ML-HSE06 predicts that Li(H3AsO4)(H2AsO4) (space group P21/c) has an estimated Eg (with SOC) of 6.22 eV.
ML-r²SCAN+U predicts that SrCo3(P2O7)2 (space group C2/m) has a C66 of 52.2 GPa.